# ML estimates for real and hypothetical materials (not simulated directly)

formula, space group, functional, remark, result
Nb8V10Sn5SbH2, "Pmmm, no. 47", ML-GGA-PBEsol, -, estimated band gap 0.0 eV
"glassy tin hafnium lanthanum oxide (Hf/(Sn+Hf+La) = 0.29, La/(Sn+Hf+La) = 0.18)", -, ML-r2SCAN+rVV10, a learned potential made the glass, density 7.3 g cm⁻³